Q: What does ML-r²SCAN give for WCrPt [Pmmm]?
A: The root-mean-square Fermi velocity is 3.75 ×10⁵ m/s.